Surrogate-model predictions

## TaS₂(0001) (P6₃/mmc) on Sr₃Sn₂O₇(100) (Cmcm)
ML-predicted r²SCAN+rVV10 results
remark: this method failed a lab check: work of separation
work of separation: 0.57 J/m²

## PdCoO₂(01-15) (R-3m) on B₁₃C₂(0001) (R-3m)
ML-predicted r²SCAN+rVV10 results
work of separation: 3.31 J/m²

## CsCuO(100) (Cmcm) on BaTe(100) (Fm-3m)
ML-predicted r²SCAN+rVV10 results
work of separation: 0.49 J/m²

## Co(10-10) (P6₃/mmc) on W₂B(001) (I4/mcm)
ML-predicted r²SCAN+rVV10 results
work of separation: 5.48 J/m²

## Nb₆C₅(11-1) (C2/m) on Mo(100) (Im-3m)
ML-predicted r²SCAN+rVV10 results
work of separation: 4.25 J/m²

## CaMoO₄(001)–NiAl(110) interface
ML-predicted r²SCAN+rVV10 results
remark: this method failed a lab check: a work of adhesion's change between two substrates
work of separation: 0.8 J/m²

## Ni₃Si(110) (Pm-3m) on Sr₃SnO(100) (Pm-3m)
ML-predicted r²SCAN+rVV10 results
work of separation: 2.58 J/m²

## In(101) (I4/mmm) on TiSb₂(101) (I4/mcm)
ML-predicted r²SCAN+rVV10 results
work of separation: 1.26 J/m²

## Au(111) on Si-ended Mo3Si(110) (A15 structure)
ML-predicted r²SCAN+rVV10 results
remark: this method has passed no lab check, and failed one on pairs that react
work of separation: 2.59 J/m²

## Cmcm ZrSi(001) on R-3m YOF(0001)
ML-predicted r²SCAN+rVV10 results
remark: this method failed a lab check: work of separation
work of separation: 0.77 J/m²

## ZnCO₃(10-14) (R-3c) on RuSi(100) (P2₁3)
ML-predicted r²SCAN+rVV10 results
work of separation: 0.74 J/m²

## Pt(111) (Fm-3m) on HgIn(01-12) (R-3m)
ML-predicted r²SCAN+rVV10 results
work of separation: 2.87 J/m²

## TiAl(110) (P4/mmm) on Ga(111) (Cmce)
ML-predicted r²SCAN+rVV10 results
work of separation: 2.47 J/m²

## PtTe(0001) (R-3m) on Fe₃Al₂Si₃(001) (P-1)
ML-predicted r²SCAN+rVV10 results
remark: this method failed a lab check: work of separation
work of separation: 1.3 J/m²

## AgCd₂GaS₄(100) (Pmn2₁) on CdSe(10-10) (P6₃mc)
ML-predicted r²SCAN+rVV10 results
work of separation: 0.47 J/m²

## NbIr(110) (P4/mmm) on HfB₂(0001) (P6/mmm)
ML-predicted r²SCAN+rVV10 results
work of separation: 5.75 J/m²

## Zr₃Te(101) (I-4) on Tb₂O₂Te(101) (I4/mmm)
ML-predicted r²SCAN+rVV10 results
remark: this method failed a lab check: work of separation
work of separation: 1.76 J/m²

## Fm-3m PrH2(110) on P4/mmm TaRu(110)
ML-predicted r²SCAN+rVV10 results
work of separation: 2.48 J/m²

## Ta(110) (Im-3m) on AlTaO₄(010) (Pbcn)
ML-predicted r²SCAN+rVV10 results
remark: this method failed a lab check: work of separation
work of separation: 2.12 J/m²

## Co₂AlSi₂(0001) (P-3m1) on Rb₂Te(111) (Fm-3m)
ML-predicted r²SCAN+rVV10 results
remark: this method failed a lab check: work of separation
work of separation: 0.42 J/m²

## Rh(001) on TiO2-ended SrTiO3(001) (cubic perovskite structure)
ML-predicted r²SCAN+rVV10 results
remark: this method failed a lab check: a work of adhesion's change between two substrates
work of separation: 1.75 J/m²

## Co₂AlSi₂(01-11) (P-3m1) on Ta₃AlC₂(0001) (P6₃/mmc)
ML-predicted r²SCAN+rVV10 results
work of separation: 4.5 J/m²

## As₂Te₃(001) (C2/m) on CaNb₂O₆(100) (Pbcn)
ML-predicted r²SCAN+rVV10 results
work of separation: 0.35 J/m²

## Pnma Pt2Ge3(201) on Pbam Pb3O4(100)
ML-predicted r²SCAN+rVV10 results
remark: this method failed a lab check: work of separation
work of separation: 1.43 J/m²

## P4/mmm FePt(001) on I4/mcm Ta2B(001)
ML-predicted r²SCAN+rVV10 results
work of separation: 5.32 J/m²

## Ni(100) (Fm-3m) on Sr₄As₂O(101) (I4/mmm)
ML-predicted r²SCAN+rVV10 results
remark: this method failed a lab check: work of separation
work of separation: 1.79 J/m²

## I-42m V3S(100) on R-3m KErTe2(10-14)
ML-predicted r²SCAN+rVV10 results
remark: this method failed a lab check: work of separation
work of separation: 1.68 J/m²

## Co₂MnSi(110) (Fm-3m) on Ca₃BiN(110) (Pm-3m)
ML-predicted r²SCAN+rVV10 results
remark: this method failed a lab check: work of separation
work of separation: 1.24 J/m²

## In(101) (I4/mmm) on KInTe₂(100) (I4/mcm)
ML-predicted r²SCAN+rVV10 results
remark: this method failed a lab check: work of separation
work of separation: 0.36 J/m²

## Cmce Ga(100) on Pm-3m Ba3SnO(111)
ML-predicted r²SCAN+rVV10 results
work of separation: 1.69 J/m²

## CaMg₂As₂(0001) (P-3m1) on Li₃P(0001) (P6₃/mmc)
ML-predicted r²SCAN+rVV10 results
work of separation: 1.46 J/m²

## Nb₃Te₄(10-10) (P6₃/m) on W₂B(101) (I4/mcm)
ML-predicted r²SCAN+rVV10 results
work of separation: 2.45 J/m²